{"formula": "LaCu18Bi9Al8O36", "sg": "P-3m1", "xc": "ML-r2SCAN", "bulk modulus K [GPa]": 118}
{"formula": "LiMgHf2Ir2AlSn", "sg": "R3m", "xc": "ML-r2SCANh", "E_form [eV per atom]": -0.83}